compound  space group  theory  ωp [eV]
AlCoPt14  Amm2, #38  ML-r2SCAN  4.34